Estimated by a model fitted to DFT

estimated HSE06 predicts that a pair made of interstitial vanadium and substitutional Sr on the Hf site in monoclinic hafnium(IV) oxide (P2$_{1}$/c) has an E$_{bind}$ for Fermi energy at mid-gap (isolated defects minus complex) of 1.5 eV.

ML-predicted HSE06 gives Fe on Ga's site next to N on As's site in zinc-blende GaAs a neutral-state association energy of 0.24 eV.

ML-predicted HSE06 predicts that a nearest-neighbor pair of silicon replacing a tin atom and magnesium replacing a tin atom in rutile SnO2 has an energy released by the reaction Mg_Sn(-1) + Si_Sn(0) → Mg_Sn–Si_Sn(-1) of 0.71 eV.

ML-HSE06 gives a nearest-neighbor pair of niobium on the zirconium site and carbon in place of one zirconium atom in monoclinic ZrO2 (P21/c) a binding energy (positive if they attract) (between neutral defects) of 0.31 eV.

estimated HSE06 gives zirconium in place of one gallium atom beside nitrogen in place of one gallium atom in wurtzite GaN a binding energy (positive if they attract) (N_Ga(-1) + Zr_Ga(+1) + e⁻ → N_Ga–Zr_Ga(-1)) of 1.38 eV.

estimated HSE06 predicts that the nearest-neighbour configuration of a single Cu interstitial and a single F atom replacing P in zinc-blende InP (F-43m) has a binding energy at E_F = mid-gap of -0.02 eV.

surrogate HSE06 predicts that the F-on-Sb substitution as a nearest neighbour of Cr at an interstitial site in zinc-blende GaSb has a binding energy (positive if they attract) (F_Sb(0) + Cr_i(+1) → F_Sb–Cr_i(+1)) of 0.92 eV.

ML-HSE06 predicts that an aluminum atom occupying a zinc site next to chlorine in place of one tellurium atom in ZnTe (F-43m) has a charge-conserving binding energy for Al_Zn(+1) + Cl_Te(+1) → Al_Zn–Cl_Te(+2) of -0.15 eV.

ML-HSE06 predicts that a P_Ge substitution paired with interstitial Fe in quartz-type GeO2 has a binding energy (positive if they attract) (between neutral defects) of 0.74 eV.

estimated HSE06 predicts that one O atom in an interstitial position immediately neighbouring Ge substituting for Si in 3C-SiC (F-43m) has an energy released by the reaction Ge_Si(0) + O_i(0) → Ge_Si–O_i(0) of -0.14 eV.

estimated HSE06 gives a nearest-neighbor pair of Zr replacing an Al atom and substitutional Y on the Al sublattice in α-Al2O3 (R-3c) a pair binding energy for a Fermi level at the valence band's top of -0.09 eV.

surrogate HSE06 gives the Li interstitial adjacent to Ag on the Si sublattice in diamond cubic Si a binding energy (positive if they attract) (Fermi level at mid-gap) of 0.63 eV.

estimated HSE06 gives Ca replacing an Al atom next to a Be atom at an interstitial site in wurtzite AlN (P63mc) a binding energy (positive if they attract) (Ca_Al(0) + Be_i(+2) → Ca_Al–Be_i(+2)) of 0.96 eV.

surrogate HSE06 gives the Be_Ga-F_i pair in β-Ga2O3 a pair binding energy for a Fermi level at mid-gap of -0.08 eV.

surrogate HSE06 gives magnesium substituting for calcium next to tantalum in place of one calcium atom in α-CaF2 a defect-pair binding energy for Mg_Ca(-1) + Ta_Ca(-2) → Mg_Ca–Ta_Ca(-3) of 0.16 eV.

surrogate HSE06 predicts that the first-neighbour pair formed by one I atom in place of a host O atom and a single Hf atom replacing Si in alpha-quartz SiO2 (P3221) has a pair binding energy at total charge -1 of 1.45 eV.

surrogate HSE06 gives substitutional B on the Ga sublattice next to Ti substituting for In in InGaZnO4 (P2/m) (an ordered alloy) a binding energy of the pair in charge state +2 of -0.2 eV.

estimated HSE06 predicts that one Sr atom in place of a host Si atom as a nearest neighbour of substitutional B on the Si site in SiGe, ordered as zinc blende (the real alloy is random) has a binding energy associated with B_Si(-1) + Sr_Si(0) + h⁺ → B_Si–Sr_Si(0) of 0.68 eV.

surrogate HSE06 predicts that the W-on-In substitution immediately neighbouring an extra Cl atom between lattice sites in bixbyite In2O3 (Ia-3) has a binding energy at E_F = the host's own trapped hole's level of -0.99 eV.

surrogate HSE06 gives the nearest-neighbour configuration of a single Ta atom replacing La and Ca substituting for Al in rhombohedral LaAlO3 a pair binding energy (Ca_Al(-1) + Ta_La(+2) → Ca_Al–Ta_La(+1)) of 0.75 eV.

ML-predicted HSE06 gives the S_O-Cr_i pair in wurtzite BeO a binding energy (positive if they attract) (between neutral defects) of 0.8 eV.

ML-predicted HSE06 predicts that the Y_Ti substitutional defect next to Ca at a site normally held by Ti in rutile TiO2 has a complex binding energy for total charge -3 of -0.17 eV.

surrogate HSE06 predicts that Na on Zr's site next to Si on Zr's site in Hf0.5Zr0.5O2 in hafnia's polar orthorhombic form, with Hf and Zr in alternate (001) planes has a stabilization energy of the pair in Na_Zr(-1) + Si_Zr(0) → Na_Zr–Si_Zr(-1) of 1.31 eV.

surrogate HSE06 gives the Be_Si-C_N complex in β-Si3N4 a binding energy of the pair in charge state 0 of 1.7 eV.

estimated HSE06 gives a nearest-neighbor pair of substitutional tin on the silicon sublattice and phosphorus in place of one silicon atom in hafnon, HfSiO4 a charge-conserving binding energy for P_Si(-1) + Sn_Si(0) → P_Si–Sn_Si(-1) of 0.69 eV.

ML-estimated HSE06 predicts that As occupying one N site with Li at an interstitial site as its nearest neighbour in h-BN has a binding energy of the neutral pair of 1.61 eV.

estimated HSE06 predicts that a nearest-neighbor pair of zinc at a gallium site and fluorine replacing a phosphorus atom in zinc-blende GaP has an energy released by the reaction F_P(+1) + Zn_Ga(-1) → F_P–Zn_Ga(0) of 0.84 eV.

ML-HSE06 gives N occupying one C site adjacent to Si at a site normally held by C in cubic diamond (C) a reaction energy gain for N_C(0) + Si_C(0) → N_C–Si_C(0) of 1 eV.

ML-estimated HSE06 gives Hf on Zr's site next to Hf on Zr's site in zircon (ZrSiO4) a fixed-charge binding energy for Hf_Zr(0) + Hf_Zr(0) → Hf_Zr–Hf_Zr(0) of 0.02 eV.

surrogate HSE06 gives a hydrogen interstitial next to an extra, interstitial hydrogen atom in cubic Y2O3 (Ia-3) an energy lowering upon pairing, H_i(-1) + H_i(-1) → H_i–H_i(-2) of -0.29 eV.

estimated HSE06 gives substitutional Ag on the Mg site in the first coordination shell of substitutional Li on the Mg site in MgO (Fm-3m) a defect-pair binding energy for Ag_Mg(-1) + Li_Mg(-1) → Ag_Mg–Li_Mg(-2) of -0.34 eV.

surrogate HSE06 gives a complex of substitutional iodine on the oxygen sublattice and zirconium replacing a lanthanum atom in hexagonal La2O3 (P-3m1) a binding energy (positive if they attract) (between neutral defects) of 1.38 eV.